Predictions of a model fitted to DFT for materials that may not exist:

Q: What does ML-DFT (r2SCAN) give for Ga1 In1 Mg1 Se2 Te2 [C2]?
A: The energy of formation is -0.77 eV per atom.

Q: What does ML-r2SCAN and HSE06 give for Ge1 Mg7 S24 Zn16 [Pm]?
A: The static permittivity is 8.5.

Task: estimate the ML-DFT (r2SCAN) result for a neutral vacancy on the copper sublattice in L12 CuPd3 (Cu-rich limit).
Answer: defect formation energy 1.34 eV

Task: estimate the ML-HSE06 with spin-orbit coupling result for As1 H3 La2 [C2/m].
Answer: estimated band gap 1.22 eV

Task: estimate the ML-hybrid DFT (HSE06) result for a titanium-on-aluminum antisite in Ag2 Al1 S6 Ti2 [C2/m] (remark: further charges may be stable).
Answer: transition level above valence band (+1/0) 0.46 eV

Q: What does ML-DFT (r2SCAN) give for Cu12 In5 Ir6 Sm6 [P4/nmm]?
A: The shear modulus is 41.4 GPa.

Task: estimate the ML-r2SCAN+rVV10 with HSE06 band edges result for a copper(110) contact to ML tungsten disulfide (remark: this method failed a lab check).
Answer: electron barrier 0.56 eV

Task: estimate the ML-r2SCAN and r2SCAN+rVV10 result for Sr(H2PO2)2 [C2/c].
Answer: static permittivity 5.08

Q: What does ML-DFT (r2SCAN) give for Sb2 Si2 Sr1 Y3 Zn2 [R-3m]?
A: The bulk modulus is 64 GPa.

Task: estimate the ML-r2SCAN+rVV10 result for the Cd9 Se8 Te4 Zn3(120) surface [Pm].
Answer: surface energy 0.41 J/m²

Task: estimate the ML-DFT (r2SCAN) result for TmP2Ge2 [I4/mmm].
Answer: energy of formation -0.51 eV per atom

Task: estimate the ML-r2SCAN with HSE06 band edges result for a Ti2Pd3/aluminum arsenide (001) Schottky junction (remark: this method failed a lab check).
Answer: electron barrier 0.86 eV

Q: What does ML-DFT (r2SCAN) give for Ca3 In1 Rh1 Se6 [R-3c]?
A: The hole mass is 1.23 m_e.

Task: estimate the ML-DFT (r2SCAN) result for a Fe3Pt/a-Al2O3 stack (remark: a learned potential made the glass; this method failed a lab check).
Answer: effective work function 4.66 eV

Task: estimate the ML-r2SCAN+D4, without spin-orbit coupling, over all directions result for Ge2SeO [P21/m].
Answer: mean electron mass 0.40 electron masses

Task: estimate the ML-r2SCAN+rVV10 result for SrNp2·6H2O [P321].
Answer: hole mass 27.6 m_e

Task: estimate the ML-DFT (r2SCAN) result for Li3 O11 Pb1 Sc1 Sr1 V2 [P-3m1].
Answer: electronic permittivity by r2SCAN 3.85

Q: What does ML-r2SCAN+rVV10 give for NaAsS2 [R3] (temperature: 300)?
A: The mean lattice thermal conductivity with one isotope of each element at 300 K by the Boltzmann equation in r2SCAN is 0.97 W/(m K).

Task: estimate the ML-DFT (PBEsol) result for C2 N7 Nb2 Ta1 Zr6 [R-3m].
Answer: estimated band gap 0.00 eV

Q: What does ML-DFT (r2SCAN) give for Ba2 Nd1 Os1 Te6 [Fm-3m] (remark: without LO-TO splitting)?
A: The top optical phonon is 188 cm⁻¹.

Task: estimate the ML-DFT (r2SCAN) result for amorphous Si54Ni34Hf7Zn5 oxide (remark: a learned potential made the glass).
Answer: static dielectric constant 6.80

Q: What does ML-DFT (r2SCAN) give for Hf5 P10 U4 [C2/m]?
A: The estimated band gap is 0.00 eV.

Task: estimate the ML-r2SCAN+rVV10 result for BiZn2O2(NO4) [Pnma].
Answer: bulk modulus 79 GPa

Task: estimate the ML-DFT (r2SCAN) result for N3 P1 Th3 [P-1].
Answer: hole mass 1.12 m_e

Task: estimate the ML-r2SCAN+rVV10 result for magnesium tungstate (010) [P2/c] with a molybdenum trioxide (100) [Pnma] overlayer, lattice match 2 (remark: this method failed a lab check).
Answer: work of separation 0.27 J/m²

Task: estimate the ML-hybrid DFT (HSE06) result for the (0001) surface of CeNiMoF9 [P312] (from the bulk band edges).
Answer: ionization potential 7.69 eV

Task: estimate the ML-DFT (r2SCAN) result for Cs2H6TeO6Br2 [P21/c].
Answer: shear modulus 7.3 GPa

Q: What does ML-DFT (r2SCAN) give for the Cu6 Si1(10-11) surface [R-3m]?
A: The surface energy is 1.62 J/m².

Task: estimate the ML-DFT (r2SCAN) result for Fe4 Lu1 Si2 [Pnnm].
Answer: resistivity at 300 K 44.3 μΩ cm

Q: What does ML-hybrid DFT (HSE06) give for K3AgF7 [Cm]?
A: The electronic permittivity is 2.54.

Q: What does ML-r2SCAN with HSE06 band edges give for a tantalum monoboride/silicon(111) Schottky junction, with P segregation (remark: this method failed a lab check)?
A: The electron barrier is 0.46 eV.

Task: estimate the ML-DFT (r2SCAN) result for Ta4CTe5 [I-43m].
Answer: estimated band gap 0.00 eV